ML Bi₂Se₃/Ru(0001) interface by ML-r2SCAN+rVV10 → unrelaxed work of separation 2.11 J/m²
ML h-BN/PdBi₂ interface by ML-r2SCAN+rVV10 → unrelaxed work of separation 0.27 J/m²
ML PtS₂/Cr(100) interface by ML-r2SCAN+rVV10 → unrelaxed work of separation 5.23 J/m²
ML WSe₂/Pt(100) interface by ML-r2SCAN+rVV10 → unrelaxed work of separation 1.27 J/m²
monolayer PtTe2 on W(110) by ML-r2SCAN+rVV10 → unrelaxed work of separation 1.98 J/m²
ML α-In₂Se₃ (tetrahedral In down)/Mo(110) interface by ML-r2SCAN+rVV10 → unrelaxed work of separation 5.17 J/m²
ML WSe₂/Rh(111) interface by ML-r2SCAN+rVV10 → unrelaxed work of separation 1.26 J/m²
ML HfSe₂/NbSe₂ interface by ML-r2SCAN+rVV10 → unrelaxed work of separation 0.26 J/m²
ML MoSe₂/Nb₂CS₂ interface by ML-r2SCAN+rVV10 → unrelaxed work of separation 0.37 J/m²
ML WSSe (S side down)/Al(110) interface by ML-r2SCAN+rVV10 → unrelaxed work of separation 0.59 J/m²
ML phosphorene/TaSe₂ interface by ML-r2SCAN+rVV10 → unrelaxed work of separation 0.30 J/m²
ML MoSSe (Se side down)/TaC(100) interface by ML-r2SCAN+rVV10 → unrelaxed work of separation 0.64 J/m²
ML MoSSe (S side down)/In(001) interface by ML-r2SCAN+rVV10 → unrelaxed work of separation 0.45 J/m²
ML PbI₂/NbS₂ interface by ML-r2SCAN+rVV10 → unrelaxed work of separation 0.20 J/m²
ML GeSe/Ru(10-10) interface by ML-r2SCAN+rVV10 → unrelaxed work of separation 3.93 J/m²
monolayer TiS3 on NbSe2 by ML-r2SCAN+rVV10 → unrelaxed work of separation 0.29 J/m²
ML α-In₂Se₃ (tetrahedral In down)/AuAl₂(111) interface by ML-r2SCAN+rVV10 → unrelaxed work of separation 0.49 J/m²
ML BiOBr/Pd(100) interface by ML-r2SCAN+rVV10 → unrelaxed work of separation 0.80 J/m²
ML ZrNCl/ZrSiTe interface by ML-r2SCAN+rVV10 → unrelaxed work of separation 0.22 J/m²
ML h-BN/Ni(111) interface by ML-r2SCAN+rVV10 → unrelaxed work of separation 0.79 J/m²
ML HfS₂/IrO₂(110) interface by ML-r2SCAN+rVV10 → unrelaxed work of separation 0.35 J/m²
ML PdS₂/Os(0001) interface by ML-r2SCAN+rVV10 → unrelaxed work of separation 2.79 J/m²
monolayer Bi2Te3 on Pt(110) by ML-r2SCAN+rVV10 → unrelaxed work of separation 2.72 J/m²
monolayer PtTe2 on Mg(10-10) by ML-r2SCAN+rVV10 → unrelaxed work of separation 0.76 J/m²
ML MoSSe (Se side down)/Al(100) interface by ML-r2SCAN+rVV10 → unrelaxed work of separation 0.41 J/m²
monolayer GeSe on Mo(111) by ML-r2SCAN+rVV10 → unrelaxed work of separation 4.47 J/m²
ML MoSSe (Se side down)/PdTe₂ interface by ML-r2SCAN+rVV10 → unrelaxed work of separation 0.30 J/m²
ML PtSe₂/Ru(11-20) interface by ML-r2SCAN+rVV10 → unrelaxed work of separation 3.88 J/m²
ML MoSSe (Se side down)/HfN(100) interface by ML-r2SCAN+rVV10 → unrelaxed work of separation 1.19 J/m²
ML ZrNCl/Ti₂CCl₂ interface by ML-r2SCAN+rVV10 → unrelaxed work of separation 0.23 J/m²
ML PbI₂/ZrSiTe interface by ML-r2SCAN+rVV10 → unrelaxed work of separation 0.19 J/m²
ML InSe/Fe(110) interface by ML-r2SCAN+rVV10 → unrelaxed work of separation 2.31 J/m²